Learned estimates of DFT results for real and hypothetical materials (not simulated directly):

ML-DFT-r2SCAN run on amorphous Ge48As8Se44 (remark: a learned potential made the glass) finished: static dielectric constant = 20
ML-DFT-r2SCAN run on amorphous Ge29As40Se31 (remark: a learned potential made the glass) finished: static dielectric constant = 15
ML-DFT-r2SCAN run on amorphous Y0.43Ti0.29Hf0.28O0.801N0.656 (remark: a learned potential made the glass) finished: static dielectric constant = 24
ML-DFT-r2SCAN run on amorphous Si52Se34S14 (remark: a learned potential made the glass) finished: static dielectric constant = 8
ML-DFT-r2SCAN run on amorphous 31.7Ga2O3-59.2ZnO-9.2Al2O3 (mol%) (remark: a learned potential made the glass) finished: static dielectric constant = 11
ML-DFT-r2SCAN run on amorphous Ag75In25 oxide (remark: a learned potential made the glass) finished: static dielectric constant = 17
ML-DFT-r2SCAN run on amorphous Sb32Ge46S22 (remark: a learned potential made the glass) finished: static dielectric constant = 29
ML-DFT-r2SCAN run on amorphous 24.3B2O3-22.8Al2O3-33.8SiO2-19.1ZnO (mol%) (remark: a learned potential made the glass) finished: static dielectric constant = 5.8
ML-DFT-r2SCAN run on amorphous 63.9In2O3-36.1HfO2 (mol%) (remark: a learned potential made the glass) finished: static dielectric constant = 17
ML-DFT-r2SCAN run on amorphous Hf77Na23 oxide (remark: a learned potential made the glass) finished: static dielectric constant = 17
ML-DFT-r2SCAN run on amorphous 25.5Al2O3-16.3In2O3-29.8SnO2-28.4WO3 (mol%) (remark: a learned potential made the glass) finished: static dielectric constant = 12
ML-DFT-r2SCAN run on amorphous Sr14In9Te51Se26 (remark: a learned potential made the glass) finished: static dielectric constant = 26
ML-DFT-r2SCAN run on amorphous Ti0.84B0.16O0.065N1.237 (remark: a learned potential made the glass) finished: static dielectric constant = 30
ML-DFT-r2SCAN run on amorphous Al0.44Si0.33Zr0.23O0.764N0.677 (remark: a learned potential made the glass) finished: static dielectric constant = 12
ML-DFT-r2SCAN run on amorphous 63.6HfO2-15.6Y2O3-13.9SiO2-6.9ZrO2 (mol%) (remark: a learned potential made the glass) finished: static dielectric constant = 17
ML-DFT-r2SCAN run on amorphous Si79Sr21 oxynitride with 50% N (remark: a learned potential made the glass) finished: static dielectric constant = 9